# A fitted model's guesses

When glassy Ca51N39H10 (2.849 g/cc) is calculated with ML-r2SCAN (remark: a learned potential made the glass), the static relative permittivity ε_r is 14.5. When W2CaTa2Si4O14 in P1, no. 1 is calculated with ML-r2SCAN+U, the m_e* is 4.2 m0. We ran ML-HSE06 on Cs4KCuSb2 in R-3m, no. 166 and found that its predicted band-gap energy is 1.46 eV. When melt-quenched amorphous Zr65B35 is calculated with ML-r2SCAN (remark: a learned potential made the glass), the mass density ρ_m is 6.13 g cm⁻³. We ran ML-r2SCAN on Ru2ZnAl3 in P4/mmm, no. 123 and found that its E_form is -0.61 eV/atom. When Re(0001)/single-layer SnO is calculated with ML-r2SCAN+rVV10 with HSE06 band edges (remark: this method failed a lab check), the n-type Schottky barrier is 1.59 eV. We ran an ML model of the study of adsorption in HSE06 (starting from r2SCAN's structures) on Pd6Au2Zn(112) in C2/m, no. 12 and found that its E_ads(H) from HSE06 is -0.68 eV. We ran ML-r2SCAN+rVV10 on glassy Al0.79Zr0.21O1.207N0.265 (remark: a learned potential made the glass) and found that its Young's modulus of elasticity is 162 GPa. When K2HTaO4·2H2O in P21/c, no. 14 is calculated with ML-HSE06, the predicted band-gap energy is 6.22 eV. When ThPa3V5Si3O28 in P1, no. 1 is calculated with ML-r2SCAN, the modulus of rigidity is 26.7 GPa. When CuScHf2N4(0001) in P-3m1, no. 164 is calculated with ML-r2SCAN, the E_vac − E_VBM is 4.54 eV. We ran ML-r2SCAN+rVV10 with HSE06 band edges on Mg_Sn in Mg2Sn2As3N in C2, no. 5 (under the most favorable growth conditions for the defect) (remark: further charges may be stable) and found that its defect formation energy E^f for a mid-gap Fermi level is 2.26 eV.